# Estimates from a network trained on simulations for real and hypothetical materials

Crystal & Symmetry & Case & Theory & Remark & Result \\
\hline
Pd(111) on Zr-ended Zr2SnC(0001) (211 MAX structure) & - & - & ML-r2SCAN+rVV10 & this method failed a lab check & work of separation (WoS) 5.37 J m⁻² \\
Sc5Si3/Si (111) interface, with Cl segregation & - & - & ML-r²SCAN & - & areal energy density of the interface -0.07 J m⁻² \\
largely disordered BeIr/a-HfSiO4 interface, interfacial oxygen 7 nm⁻² & - & - & ML-r²SCAN & a learned potential made the glass; this method failed a lab check & metal gate effective work function 5.06 eV \\
bilayer HfOBr & - & - & ML-r2SCAN+rVV10 & this method failed a lab check & interlayer separation energy 0.253 J m⁻² \\
Hf2Si (211)/NaF (100), fit 2 & - & - & ML-r2SCAN+rVV10 with HSE06 band edges & this method failed a lab check & n-type barrier height 1.94 eV \\
cubic In2Pd & Fd-3m, #227 & - & ML-r²SCAN & - & estimated energy band gap 0.00 eV \\
triclinic HgP15(1-11) surface & P-1, #2 & - & ML-r²SCAN & - & specific surface energy 0.12 J m⁻² \\
amorphous Al-Si-Mg-Ca-O (cation ratio Al:Si:Mg:Ca = 47:30:16:7) & - & - & ML-r2SCAN with HSE06's shift & a learned potential made the glass; this method failed a lab check & estimated optical gap E_opt from Tauc extrapolation 5.89 eV \\
Yb3Ge5/Si (100) interface, with C segregation & - & - & ML-r2SCAN with HSE06 band edges & this method failed a lab check & n-type barrier height 0.21 eV \\
Sr3NbGa6O14 & P4mm & neutral Ga vacancy, Ga-rich & ML-r²SCAN & - & defect formation energy 1.32 eV \\
crystalline W3ReN4/a-Al2O3 interface & - & - & ML-r²SCAN & a learned potential made the glass & work of separation with slabs frozen at the interface geometry 1.27 J m⁻² \\
PdSb/ZnSe (110) interface & - & - & ML-r2SCAN with HSE06 band edges & this method failed a lab check & n-type barrier height 1.21 eV \\
AlSb0.625P0.375/In0.1875Al0.8125As0.6875Sb0.3125 heterojunction (substrate: AlP0.3125Sb0.6875(001)) & - & - & ML-HSE06 + SOC & this method failed a lab check & ΔE_c (In0.1875Al0.8125As0.6875Sb0.3125 relative to AlP0.375Sb0.625) 0.18 eV \\
AlGe2SbSe4S & P21 & temperature: 300 & ML-r2SCAN+rVV10 & - & isotopically pure average lattice thermal conductivity at 300 K (r2SCAN, BTE) 1.84 W m-1 K-1 \\
crystalline TaTi/a-Al2O3 interface & - & - & ML-r²SCAN & a learned potential made the glass; this method failed a lab check & metal gate effective work function 3.81 eV \\
tetragonal IrZn & P4/mmm, #123 & neutral Zn vacancy, Zn-rich conditions & ML-r²SCAN & - & defect formation energy 2.15 eV \\